Estimates for ideal, clean interfaces

a CdZnTe$_2$ (100) [zincblende (110)]/InGaSb$_2$ (100) [zincblende (110)] junction was studied in ML-r2SCAN+rVV10, where its work of separation equals 0.98 J/m². a ScAl$_3$ (100)/ZnGa$_2$O$_4$ (100) junction was studied in ML-r2SCAN+rVV10 (remark: this method failed a lab check: work of separation), where its work of separation equals 2.92 J/m². a CuRhO$_2$ (10-14)/GaP (110) junction was studied in ML-r2SCAN+rVV10, where its work of separation equals 1.56 J/m². Fm-3m Cu(100) on I4mm Pb2ZrTiO6(110) [perovskite (100)] was studied in ML-r2SCAN+rVV10 (remark: this method failed a lab check: work of separation), where its work of separation equals 1.41 J/m².